Estimated by a model fitted to DFT

We ran ML-estimated r²SCAN+rVV10 on a film of hexagonal WB2(0001) on hexagonal LaZn5(0001) and found that its ideal work of separation is 4.09 J m⁻².

When I41/amd LuPO4(110) on Pnma Ca2Si(100) is calculated with ML-estimated r²SCAN+rVV10, the ideal work of separation is 0.72 J m⁻².

When a film of cubic ScB12(111) on rhombohedral Ga2O3(0001) is calculated with ML-estimated r²SCAN+rVV10 (remark: this method failed a lab check: work of separation), the ideal work of separation is 2.05 J m⁻².

We ran ML-estimated r²SCAN+rVV10 on a film of hexagonal Hf(10-10) on cubic AuZn(110) and found that its ideal work of separation is 3.47 J m⁻².

We ran ML-estimated r²SCAN+rVV10 on a film of orthorhombic Nd2S3(101) on rhombohedral KHoS2(10-14) and found that its ideal work of separation is 0.8 J m⁻².

We ran ML-estimated r²SCAN+rVV10 on a film of monoclinic ScNbO4(110) on orthorhombic Cs2S3(010) and found that its ideal work of separation is 0.4 J m⁻².

When a film of orthorhombic BaMgF4(010) on monoclinic Cu2SiS3(010) is calculated with ML-estimated r²SCAN+rVV10, the ideal work of separation is 0.44 J m⁻².

We ran ML-estimated r²SCAN+rVV10 on a film of CaF2-type NiSi2(111) on L12 PaIr3(111) and found that its ideal work of separation is 3.56 J m⁻².

We ran ML-estimated r²SCAN+rVV10 on Ima2 Ca2Ga2O5(010) on Cmcm Ta3N5(001) and found that its ideal work of separation is 2.1 J m⁻².

We ran ML-estimated r²SCAN+rVV10 on a film of NaCl-type ThP(100) on tetragonal Cu2ZnGeS4(001) (remark: this method failed a lab check: work of separation) and found that its ideal work of separation is 1.15 J m⁻².

We ran ML-estimated r²SCAN+rVV10 on a film of face-centered cubic Pt(100) on kesterite-type Cu2ZnSnS4(100) (remark: this method failed a lab check: work of separation) and found that its ideal work of separation is 2.55 J m⁻².

When a film of orthorhombic TiGe2(010) on trigonal CaCd2P2(0001) is calculated with ML-estimated r²SCAN+rVV10 (remark: this method failed a lab check: work of separation), the ideal work of separation is 0.93 J m⁻².

When a film of Cu3Au-type NbIr3(110) on orthorhombic Pt2Ge3(100) is calculated with ML-estimated r²SCAN+rVV10, the ideal work of separation is 4.26 J m⁻².

We ran ML-estimated r²SCAN+rVV10 on a film of α-Ti3AlC2(0001) on cubic ZnSe(111)A (remark: this method failed a lab check: work of separation) and found that its ideal work of separation is 2.64 J m⁻².

We ran ML-estimated r²SCAN+rVV10 on a film of α-NaFeO2-type KBiS2(10-14) on cubic ScNiSb(110) and found that its ideal work of separation is 1.06 J m⁻².

When P212121 BaSiO3(001) on I4/mmm Ca4As2O(001) is calculated with ML-estimated r²SCAN+rVV10, the ideal work of separation is 1.07 J m⁻².

We ran ML-estimated r²SCAN+rVV10 on P63/mmc Co(10-10) on P4/mmm TiAl(110) and found that its ideal work of separation is 4.17 J m⁻².

When Pm-3n V3Sn(110) on Fm-3m LaBi(100) is calculated with ML-estimated r²SCAN+rVV10, the ideal work of separation is 2.11 J m⁻².

We ran ML-estimated r²SCAN+rVV10 on a film of hexagonal WC(11-20) on tetragonal NbRu(111) and found that its ideal work of separation is 4.97 J m⁻².

When a film of tetragonal W2B(101) on orthorhombic ZnAs(001) is calculated with ML-estimated r²SCAN+rVV10 (remark: this method failed a lab check: work of separation), the ideal work of separation is 2.83 J m⁻².

When Im-3m Mo(110) on Pm-3m VTc(111) is calculated with ML-estimated r²SCAN+rVV10, the ideal work of separation is 5.02 J m⁻².

When P63/m Nb3Se4(10-10) on P21/m ZrTe3(001) is calculated with ML-estimated r²SCAN+rVV10, the ideal work of separation is 0.93 J m⁻².

We ran ML-estimated r²SCAN+rVV10 on a film of hexagonal Hf2S(10-12) on cubic SrTe(100) (remark: this method failed a lab check: work of separation) and found that its ideal work of separation is 1.09 J m⁻².

When a film of α-Ga(100) on trigonal La2O3(0001) is calculated with ML-estimated r²SCAN+rVV10 (remark: this method failed a lab check: work of separation), the ideal work of separation is 0.68 J m⁻².